{"formula": "Sc2TeS2", "sg": "Immm", "case": "S interstitial (S_i), growth conditions most conducive to defect formation", "xc": "ML-r²SCAN+rVV10 with HSE06 band edges", "remark": "further charges may be stable", "formation energy with Fermi level in mid gap [eV]": 1.03}
{"formula": "Ag2CdPbSe2S2", "sg": "C2", "case": "Li replacing Cd (Li_Cd), growth conditions most conducive to defect formation", "xc": "ML-r²SCAN with HSE06 band edges", "remark": "further charges may be stable", "formation energy with Fermi level in mid gap [eV]": 0.47}
{"formula": "SrCa6Al4Sb8", "sg": "Cmce", "case": "interstitial Ca, in the growth that favours it most", "xc": "ML-r²SCAN+rVV10 with HSE06 band edges", "remark": "further charges may be stable", "formation energy with Fermi level in mid gap [eV]": 2.48}
{"formula": "Y2Mo4O15", "sg": "P21/c", "case": "F on O's site, in the growth that favours it most", "xc": "ML-r²SCAN with HSE06 band edges", "remark": "further charges may be stable", "formation energy with Fermi level in mid gap [eV]": 0.35}
{"formula": "C9H14N2O6", "sg": "P63mc", "case": "vacant N site (Va_N), growth conditions most conducive to defect formation", "xc": "ML-r²SCAN with HSE06 band edges", "remark": "further charges may be stable", "formation energy with Fermi level in mid gap [eV]": 2.00}
{"formula": "Cu2MgSiS4", "sg": "I-42m", "case": "vacant S site (Va_S), growth conditions most conducive to defect formation", "xc": "ML-r²SCAN with HSE06 band edges", "remark": "further charges may be stable", "formation energy with Fermi level in mid gap [eV]": 2.37}
{"formula": "Al2SiO5", "sg": "Pnnm", "case": "interstitial H atom (H_i)", "xc": "an ML model of the study of a defect (r²SCAN, against HSE06's band edges)", "remark": "further charges may be stable", "defect's formation energy in mid-gap, under the growth that favours it [eV]": 1.28}
{"formula": "RaGa2Se4", "sg": "Imm2", "case": "F replacing Se (F_Se), growth conditions most conducive to defect formation", "xc": "ML-r²SCAN with HSE06 band edges", "remark": "further charges may be stable", "formation energy with Fermi level in mid gap [eV]": 1.19}
{"formula": "Ga4TiO8", "sg": "C2/m", "case": "interstitial Hf atom (Hf_i)", "xc": "an ML model of the study of a defect (r²SCAN, against HSE06's band edges, with one trapped carrier's self-interaction removed)", "remark": "further charges may be stable", "defect's formation energy in mid-gap, under the growth that favours it [eV]": -1.56}
{"formula": "Rb2HPO4·2H2O", "sg": "P21/c", "case": "S on P's site, in the growth that favours it most", "xc": "ML-r²SCAN with HSE06 band edges", "remark": "further charges may be stable", "formation energy with Fermi level in mid gap [eV]": 1.59}
{"formula": "CaNb2O4", "sg": "Pbcm", "case": "F replacing O (F_O), growth conditions most conducive to defect formation", "xc": "ML-r²SCAN with HSE06 band edges", "remark": "further charges may be stable", "formation energy with Fermi level in mid gap [eV]": 1.69}
{"formula": "Cu2CdSiS4", "sg": "Pmn21", "case": "Ge on Si's site, in the growth that favours it most", "xc": "ML-r²SCAN with HSE06 band edges", "remark": "further charges may be stable", "formation energy with Fermi level in mid gap [eV]": 0.15}